Crystal; Symmetry; System; Method; Remark; Result
Sr2IrCu3Mn4; P-4m2; -; ML-r2SCAN meta-GGA; -; unscreened plasma energy of free electrons 2.72 eV
KP2CN5; I-42d; at 300 K; ML-r2SCAN meta-GGA; -; lattice thermal conductivity (c) 4.2 W/(m K)
BaMgOSe; Pnma; -; ML-r²SCAN shifted to the HSE06 gap; -; refractive index at 589 nm 2.12
Sc4CuN2; Cmcm; -; ML-r2SCAN meta-GGA; -; density 4.37 g/cm³
TaAl7Se7Br7Cl5; C2; -; ML-r²SCAN+rVV10 shifted to the HSE06 gap; -; refractive index at 589 nm 2.06
CsLaMo2O8; P-3m1; Mg_La center, at the defect's most favorable μ limit; ML-r²SCAN with HSE06 band edges; further charges may be stable; formation energy with Fermi level at valence band top (charge 0) 2.35 eV
Y2PdAl; P4/mmm; -; ML-r2SCAN meta-GGA; -; resistivity times mean free path 18.1 ×10⁻¹⁶ Ω m²
SrZr5N5; C2/m; Vac_Zr^0 center, μ_Zr at the Zr-rich limit; ML-r2SCAN meta-GGA; -; change of net moment 0.00 μB
C10H12Cl2MgN4O2; P-1; -; ML-r²SCAN+rVV10; -; hole density of states mass 9.5 m_e
Y2Pd4InTe; R3; -; ML-r2SCAN meta-GGA; -; elastic constant (C11) 144 GPa
ZnAl2SiAs4; I-42m; Cr_Zn center, at the defect's most favorable μ limit; ML-r²SCAN with HSE06 band edges; further charges may be stable; formation energy with Fermi level at valence band top (charge 0) 1.02 eV
Cu3TeSe2; Imm2; -; ML-r2SCAN meta-GGA; -; volume 21.5 Å³/atom